Output of a DFT surrogate for real and hypothetical materials.

ErPt3 on ZnO(10-10) | ML-r2SCAN with HSE06 band edges (remark: this method failed a lab check; 4f levels left out) | ΦBn: -0.23 eV
YCu2/ZnO(000-1) metal-semiconductor junction | ML-r2SCAN with HSE06 band edges (remark: this method failed a lab check) | ΦBn: -0.04 eV
Ni2In3/ZnO(0001) metal-semiconductor junction | ML-r2SCAN with HSE06 band edges (remark: this method failed a lab check) | ΦBn: -0.19 eV
TiCu/ZnO(000-1) metal-semiconductor junction | ML-r2SCAN with HSE06 band edges (remark: this method failed a lab check) | ΦBn: -0.02 eV
GdB6/AlN(000-1) metal-semiconductor junction | ML-r2SCAN with HSE06 band edges (remark: this method failed a lab check; 4f levels left out) | ΦBn: 2.56 eV
ScSn2/Ge(111) metal-semiconductor junction | ML-r2SCAN with HSE06 band edges (remark: this method failed a lab check) | ΦBn: 0.33 eV
ScPt3 on InAlP2(001) | ML-r2SCAN with HSE06 band edges (remark: this method failed a lab check) | ΦBn: 0.99 eV
RhPb/F-terminated diamond(001) metal-semiconductor junction | ML-r2SCAN with HSE06 band edges (remark: this method failed a lab check) | ΦBn: 1.20 eV
PdCu3 on GaP(001) | ML-r2SCAN with HSE06 band edges (remark: this method failed a lab check) | ΦBn: 1.26 eV
Cr3B4/6H-SiC(0001) metal-semiconductor junction | ML-r2SCAN with HSE06 band edges (remark: this method failed a lab check) | ΦBn: 0.81 eV
LaNi3/Si(111) metal-semiconductor junction | ML-r2SCAN with HSE06 band edges (remark: this method failed a lab check) | ΦBn: 0.41 eV
TiGa3/4H-SiC(0001) metal-semiconductor junction | ML-r2SCAN with HSE06 band edges (remark: this method failed a lab check) | ΦBn: 1.24 eV
PtPb4/diamond(111) metal-semiconductor junction | ML-r2SCAN with HSE06 band edges (remark: this method failed a lab check) | ΦBn: 4.08 eV
HfSn/3C-SiC(110) metal-semiconductor junction | ML-r2SCAN with HSE06 band edges (remark: this method failed a lab check) | ΦBn: 0.35 eV
NbRh3/3C-SiC(110) metal-semiconductor junction | ML-r2SCAN with HSE06 band edges (remark: this method failed a lab check) | ΦBn: 0.76 eV
ZrNi2Ga/AlGaN2(10-10) metal-semiconductor junction | ML-r2SCAN with HSE06 band edges (remark: this method failed a lab check) | ΦBn: 1.76 eV
Nb3Ga/F-terminated diamond(111) metal-semiconductor junction | ML-r2SCAN with HSE06 band edges (remark: this method failed a lab check) | ΦBn: 0.55 eV
ZrRuSi/O-terminated diamond(110) metal-semiconductor junction | ML-r2SCAN with HSE06 band edges (remark: this method failed a lab check) | ΦBn: 3.76 eV
Pt3Sn on AlGaN2(000-1) | ML-r2SCAN with HSE06 band edges (remark: this method failed a lab check) | ΦBn: 2.45 eV
Co/Si(110) metal-semiconductor junction, with interfacial As | ML-r2SCAN with HSE06 band edges (remark: this method failed a lab check) | ΦBn: 0.43 eV
NbGa3/Ge(110) metal-semiconductor junction | ML-r2SCAN with HSE06 band edges (remark: this method failed a lab check) | ΦBn: 0.55 eV
RhSi/6H-SiC(000-1) metal-semiconductor junction | ML-r2SCAN with HSE06 band edges (remark: this method failed a lab check) | ΦBn: 1.25 eV
Nb3Os/CdTe(001) metal-semiconductor junction | ML-r2SCAN with HSE06 band edges (remark: this method failed a lab check) | ΦBn: 0.50 eV
V2AlC on ZnTe(110) | ML-r2SCAN with HSE06 band edges (remark: this method failed a lab check) | ΦBn: 0.93 eV